Machine-learning estimates, not calculations

crystal; space group; case; theory; remark; result
Nb; Im-3m; vacancy-assisted Mg on Nb sites (with V_Nb), bcc; ML-predicted r2SCAN; -; migration barrier 0.86 eV
4H-SiC; -; complex of substitutional Ag on the C sublattice and a P atom occupying a Si site; estimated HSE06; shallow levels aren't counted; location of ε(0/-1) above the valence band edge 1.71 eV
GaAs; F-43m; O interstitial carrying total charge -2, zinc-blende; ML-estimated HSE06; -; energy barrier for diffusion (excluding formation) 1.78 eV
diamond cubic Si; -; complex of substitutional silver on the silicon sublattice and indium at a silicon site; ML-HSE06; -; binding energy, neutral complex from neutral partners 1.4 eV